Learned estimates of DFT results for possibly hypothetical materials (not calculations):

| Crystal | Space group | Case | Functional | Remark | Result |
|---|---|---|---|---|---|
| BaCo$_2$Ni$_3$ | Cmmm | (112) slab | ML-r²SCAN | - | surface energy γ 1.07 J/m2 |
| CdSe(110) [F-43m]/NaInS$_2$(10-14) [R-3m] interface | - | - | ML-r2SCAN+rVV10 with HSE06 band edges | - | valence band offset E$_v$(film) − E$_v$(substrate) 0.78 eV |
| ordered Ba$_{1.5}$Ca$_{0.5}$Sn | Ibam | (100) slab | ML-GGA-PBEsol | - | surface energy γ 0.48 J/m2 |
| largely disordered Zn3Ir on amorphous ZrO2 | - | - | ML-r²SCAN | a learned potential made the glass; this method failed a lab check | effective metal work function 3.98 eV |
| GdSi on a BP(110) substrate | - | - | ML-r²SCAN | - | interfacial energy 0.61 J/m2 |
| Pt(001) in contact with ThO$_2$(111) | - | - | ML-r2SCAN+rVV10 with HSE06 band edges | - | n-type Schottky barrier height 3.25 eV |
| Ca$_4$Ir$_7$Sb$_6$ | Im-3m | (110) slab | an ML model of the study of adsorption in HSE06 (starting from r2SCAN's structures) | - | E$_{ads}$ of OH (HSE06) -1.05 eV |
| Hf$_3$B | P6$_3$/mcm | neutral B vacancy (VB), B-rich limit | ML-r²SCAN | - | formation energy 1.91 eV |
| tantalum metal (Ta) | Im-3m | Zn at infinite dilution | ML-r²SCAN | - | solution energy relative to the elemental solute 0.28 eV |
| interface of KSb$_{0.75}$Ta$_{0.25}$O$_3$ with PbTi$_{0.5}$Zr$_{0.5}$O$_3$, strained to PbZr$_{0.5}$Ti$_{0.5}$O$_3$ (001) | - | - | an ML model of a dielectric-dependent hybrid with spin–orbit coupling | this method failed a lab check | conduction band offset E$_c$(second layer) − E$_c$(first layer) 1.83 eV |
| Ca3La2Cl8 | C2/m | - | ML-r2SCAN+rVV10 | - | electron effective mass m* 3.6 m_e |
| K2GeTeS2 | C2/m | (201) surface | ML-r2SCAN+rVV10 | - | ionization energy 4.70 eV |
| a-Al$_2$O$_3$ with a largely disordered AgHf overlayer | - | - | ML-r²SCAN | a learned potential made the glass; this method failed a lab check | effective metal work function 3.66 eV |
| thallium bismuth selenide (TlBiSe$_2$) | R-3m | temperature: 300 | ML-r2SCAN+rVV10 | - | r2SCAN-BTE orientationally averaged lattice thermal conductivity at 300 K in the isotopically pure limit 1.04 W/m·K |
| a-Zr$_{0.8}$Ga$_{0.2}$O$_{1.63}$N$_{0.18}$/MoTe$_2$ monolayer heterojunction | - | - | ML-r2SCAN with hybrid band edges | a learned potential made the glass; this method failed a lab check | electron tunneling barrier 1.23 eV |
| interface of Ga$_{0.5625}$In$_{0.4375}$As with In$_{0.4375}$Al$_{0.5625}$As$_{0.375}$P$_{0.625}$, strained to InP (001) | - | - | ML-HSE06 with spin–orbit coupling | this method failed a lab check | conduction band offset E$_c$(second layer) − E$_c$(first layer) 0.68 eV |